At the ML-r2SCAN+rVV10 level, the Pb (111)–BeAl2O4 (101) (olivine structure) interface (remark: this method failed a lab check) shows an interfacial cleavage energy of 0.54 J/m2.
According to ML-r2SCAN+rVV10, the Bi (0001)–RuB2 (210) (ruthenium diboride structure) interface (remark: this method failed a lab check) has an interfacial cleavage energy of 1.21 J/m2.
At the ML-r2SCAN+rVV10 level, the Pd (001)–Mg-terminated KMgF3 (001) (cubic perovskite structure) interface (remark: this method failed a lab check) shows an interfacial cleavage energy of 0.65 J/m2.
According to ML-r2SCAN+rVV10, the Y (0001)–GaN (10−10) (wurtzite structure) interface (remark: this method failed a lab check) has an interfacial cleavage energy of 3.00 J/m2.
According to ML-r2SCAN+rVV10, the In (101)–InTaO4 (010) (wolframite structure) interface (remark: this method failed a lab check) has an interfacial cleavage energy of 0.84 J/m2.
At the ML-r2SCAN+rVV10 level, RuAl(110) on Nb2O5(110) (B-type pentoxide structure) (remark: this method failed a lab check) shows an interfacial cleavage energy of 1.33 J/m2.
According to ML-r2SCAN+rVV10, the Sb (0001)–Ni2B (101) (CuAl2 structure) interface (remark: this method failed a lab check) has an interfacial cleavage energy of 2.01 J/m2.
At the ML-r2SCAN+rVV10 level, the Ag (111)–Ca-terminated CaZrO3 (010) (orthorhombic perovskite structure) interface (remark: this method failed a lab check) shows an interfacial cleavage energy of 0.78 J/m2.
At the ML-r2SCAN+rVV10 level, the Cd (0001)–SiO2 (100) (rutile structure) interface (remark: this method failed a lab check) shows an interfacial cleavage energy of 0.30 J/m2.
According to ML-r2SCAN+rVV10, Na(110) on PbWO4(001) (scheelite structure) (remark: this method failed a lab check) has an interfacial cleavage energy of 0.72 J/m2.
According to ML-r2SCAN+rVV10, the CuZn (110)–Mo-terminated Mo3Si (001) (A15 structure) interface (remark: this method failed a lab check) has an interfacial cleavage energy of 3.20 J/m2.
According to ML-r2SCAN+rVV10, the Cu (111)–LiTaO3 (10−10) (lithium niobate structure) interface (remark: this method failed a lab check) has an interfacial cleavage energy of 0.88 J/m2.
According to ML-r2SCAN+rVV10, the Ni (111)–Mo2C (110) (ζ-Fe2N structure) interface (remark: this method failed a lab check) has an interfacial cleavage energy of 4.20 J/m2.
According to ML-r2SCAN+rVV10, the Ce (111)–LaPO4 (010) (monazite structure) interface (remark: this method failed a lab check) has an interfacial cleavage energy of 0.96 J/m2.
At the ML-r2SCAN+rVV10 level, the Pd (111)–MoB2 (01−12) (rhombohedral MoB2 structure) interface (remark: this method failed a lab check) shows an interfacial cleavage energy of 3.98 J/m2.
According to ML-r2SCAN+rVV10, the CuAu (101)–KCl (110) (rock salt structure) interface (remark: this method failed a lab check) has an interfacial cleavage energy of 0.45 J/m2.
At the ML-r2SCAN+rVV10 level, Sb(0001) on B-ended ReB2(0001) (rhenium diboride structure) (remark: this method failed a lab check) shows an interfacial cleavage energy of 0.50 J/m2.
According to ML-r2SCAN+rVV10, the Ir (111)–W2C (111) (ζ-Fe2N structure) interface (remark: this method failed a lab check) has an interfacial cleavage energy of 4.34 J/m2.
According to ML-r2SCAN+rVV10, the Zr (0001)–Al-terminated AlB2 (10−14) (aluminium diboride structure) interface (remark: this method failed a lab check) has an interfacial cleavage energy of 3.82 J/m2.
According to ML-r2SCAN+rVV10, the AgMg (110)–ThO2 (110) (fluorite structure) interface (remark: this method failed a lab check) has an interfacial cleavage energy of 1.09 J/m2.
According to ML-r2SCAN+rVV10, the Re (0001)–Al-terminated AlB2 (0001) (aluminium diboride structure) interface (remark: this method failed a lab check) has an interfacial cleavage energy of 4.17 J/m2.
At the ML-r2SCAN+rVV10 level, Sn(100) on NbC(110) (rock salt structure) (remark: this method failed a lab check) shows an interfacial cleavage energy of 2.42 J/m2.
According to ML-r2SCAN+rVV10, the Zn (0001)–B-terminated TaB2 (0001) (aluminium diboride structure) interface (remark: this method failed a lab check) has an interfacial cleavage energy of 1.53 J/m2.
At the ML-r2SCAN+rVV10 level, Mo(110) on WO3(010) (monoclinic tungsten trioxide structure) (remark: this method failed a lab check) shows an interfacial cleavage energy of 1.85 J/m2.
At the ML-r2SCAN+rVV10 level, the W (110)–OsB2 (110) (ruthenium diboride structure) interface (remark: this method failed a lab check) shows an interfacial cleavage energy of 5.16 J/m2.
At the ML-r2SCAN+rVV10 level, Co(0001) on Mg2SiO4(100) (olivine structure) (remark: this method failed a lab check) shows an interfacial cleavage energy of 1.03 J/m2.
At the ML-r2SCAN+rVV10 level, the Fe (110)–Ti2N (110) (anti-rutile structure) interface (remark: this method failed a lab check) shows an interfacial cleavage energy of 3.57 J/m2.
According to ML-r2SCAN+rVV10, the Nb (110)–RuB2 (210) (ruthenium diboride structure) interface (remark: this method failed a lab check) has an interfacial cleavage energy of 4.57 J/m2.
According to ML-r2SCAN+rVV10, the Na (110)–Al-terminated LiAlO2 (101) (γ-LiAlO2 structure) interface (remark: this method failed a lab check) has an interfacial cleavage energy of 1.14 J/m2.
According to ML-r2SCAN+rVV10, Hf(0001) on La2O3(0001) (A-type sesquioxide structure) (remark: this method failed a lab check) has an interfacial cleavage energy of 1.75 J/m2.
At the ML-r2SCAN+rVV10 level, Pb(111) on PdCoO2(01−11) (delafossite structure) (remark: this method failed a lab check) shows an interfacial cleavage energy of 1.54 J/m2.
At the ML-r2SCAN+rVV10 level, the Ag (001)–Mg-terminated MgB2 (0001) (aluminium diboride structure) interface (remark: this method failed a lab check) shows an interfacial cleavage energy of 2.24 J/m2.